Rough figures, taken from calculations and perturbed at random

[approximate HSE06] SiGe, ordered as zinc blende (the real alloy is random), nearest-neighbor pair of a missing silicon atom and arsenic at a silicon site (remark: As_Si–v_Si(-2) can rearrange into a lower defect): binding energy (positive if they attract) (As_Si(+1) + v_Si(-3) → As_Si–v_Si(-2)) = 0.59 eV
[approximate HSE06] monoclinic ZrO2 (P21/c), Si on Zr's site next to interstitial O (remark: the host may rearrange around Si_Zr–O_i(+2)): Fermi-level-dependent binding energy at the host's own trapped hole's level = 0.39 eV
[approximate HSE06] ZnO (P63mc), diffusing Ge interstitials with charge +2, wurtzite (remark: In r2SCAN a form with the displaced host atom further from the guest, or the host further rearranged, lies up to 0.3 eV below the lowest compact form): migration barrier (within the (0 0 1) plane) = 1.13 eV
[approximate HSE06] polar orthorhombic HfO2 (Pca21), vacancy of O next to interstitial H: fixed-charge binding energy (q = +3) = -0.17 eV